Machine-learning estimates, not calculations

| compound | theory | remark | interfacial work of separation [J/m^2] |
|---|---|---|---|
| V(110)/SiO2(001) (P41212) interface | estimated r2SCAN+rVV10 | this method failed a lab check: work of separation | 2.9 |
| I4/mmm VNi3(001) on Pa-3 ZnSe2(110) | estimated r2SCAN+rVV10 | this method failed a lab check: work of separation | 2.99 |
| CuInS2(110)/monoclinic BiVO4(11-1) interface | estimated r2SCAN+rVV10 | - | 0.55 |
| NbAs(001)/TiAl(001) interface | estimated r2SCAN+rVV10 | - | 4.21 |
| BaTe(100)/tetragonal HfO2(100) interface | estimated r2SCAN+rVV10 | - | 0.58 |
| LaPt2(100)/SrTiO3(100) interface | estimated r2SCAN+rVV10 | this method failed a lab check: work of separation | 2.88 |
| CaHCl(001)/RbLaSe2(11-20) interface | estimated r2SCAN+rVV10 | - | 0.22 |
| Gd2BiO2(101)/NiSi2(110) interface | estimated r2SCAN+rVV10 | - | 1.13 |
| ZnAl2S4(100)/K2PtCl4(001) interface | estimated r2SCAN+rVV10 | - | 0.28 |
| MnAl(001)/CoAl(110) interface | estimated r2SCAN+rVV10 | - | 4.29 |
| BAs(111)A/Ca2SnO4(010) interface | estimated r2SCAN+rVV10 | - | 2.91 |
| Fm-3m LaMg3(100) on P63/mcm Ti5Si3(0001) | estimated r2SCAN+rVV10 | - | 2.29 |